Estimates, from a fitted model

For each compound: ML-estimated band gap [eV]; ML-estimated enthalpy of formation ΔH_f [eV/atom]; ML-estimated static dielectric constant; ML-estimated Vickers hardness [gigapascals]
Er<sub>0.6</sub>La<sub>2.4</sub>Mg<sub>0.5</sub>SiS<sub>7</sub>: 2.8 -1.99 15.9 3.90
Cu<sub>1.92</sub>Zn<sub>0.98</sub>Sn<sub>0.0144</sub>Ge<sub>0.1656</sub>Si<sub>0.85</sub>Se<sub>4</sub>: 1.9 -0.50 10.3 3.21
Mg<sub>2</sub>TeS<sub>4</sub>: 2.2 -0.95 11.3 2.29
TiSnTe<sub>4</sub>: 0.10 -0.51 32.4 1.40
Y<sub>0.8</sub>Br<sub>0.2</sub>S (Fm-3m, cubic): 3.1 -2.40 12.5 2.83
CsYb<sub>0.15</sub>Bi<sub>0.85</sub>O<sub>2</sub>: 2.4 -1.70 14.1 2.44
InSb<sub>2</sub>Se<sub>4</sub>Cl (C2/m, monoclinic): 1.4 -0.47 55 0.95
MgCsAsSe<sub>3</sub>: 1.9 -0.97 9.6 1.29
Fe<sub>2</sub>Ga<sub>0.2</sub>B<sub>1.8</sub>O<sub>5</sub>: 3.3 -2.12 9.0 6.6
AgAsO<sub>2</sub>: 2.9 -0.96 11.6 1.63
Ba<sub>2</sub>P<sub>1.44</sub>Sb<sub>0.56</sub>S<sub>5</sub>: 2.8 -1.39 11.1 1.95
MgH<sub>2</sub>Te<sub>2</sub>O<sub>6</sub>: 4.2 -1.47 9.5 3.67
Tl2Ga2SiSe6: 2.2 -0.64 14.7 1.84
Cr<sub>3</sub>AlZn<sub>2</sub>Se<sub>8</sub>: 1.3 -0.84 11.3 3.59
Ba<sub>2</sub>MnAg<sub>1.86</sub>Se<sub>1.9</sub>S<sub>0.1</sub>O<sub>2</sub>: 1.2 -1.73 19.4 2.40
Ag<sub>10</sub>Li<sub>2</sub>Rb<sub>2</sub>SeS<sub>9</sub>: 1.4 -0.49 13.1 0.77